Surrogate-model predictions

Calculations on hexagonal ZrNi3(10-11)/rhombohedral Bi(01-12) with surrogate r²SCAN+rVV10 yield a work of separation of 2.65 J/m².

With surrogate r²SCAN+rVV10, we obtain for orthorhombic P(010)/cubic PbSe(100) a work of separation of 0.41 J/m².

With surrogate r²SCAN+rVV10, we obtain for the Cu3Au(111)–B-ended AlB2(0001) (aluminium diboride structure) interface (remark: this method has passed no lab check, and failed one on pairs that react) a work of separation of 2.77 J/m².

Calculations on C15 HfMo2(110)/cubic Li2Se(110) with surrogate r²SCAN+rVV10 (remark: this method failed a lab check: work of separation) yield a work of separation of 1.55 J/m².

With surrogate r²SCAN+rVV10, we obtain for bcc Li(110)/tetragonal V3B2(100) a work of separation of 2.45 J/m².

With surrogate r²SCAN+rVV10, we obtain for tetragonal Ti5Se4(100)/trigonal La2O2S(0001) (remark: this method failed a lab check: work of separation) a work of separation of 0.72 J/m².

Calculations on rhombohedral La4Ti3O12(01-12)/rhombohedral CrBr3(0001) with surrogate r²SCAN+rVV10 yield a work of separation of 0.38 J/m².

With surrogate r²SCAN+rVV10, we obtain for P63/mmc Ru(10-10) on R-3m Sb(0001) a work of separation of 2.86 J/m².